Surrogate-model predictions

[ML-estimated HSE06] 4H-SiC, Be_Si-Ni_Si complex (remark: shallow levels aren't counted): +1/0 thermodynamic level (from VBM) = 0.08 eV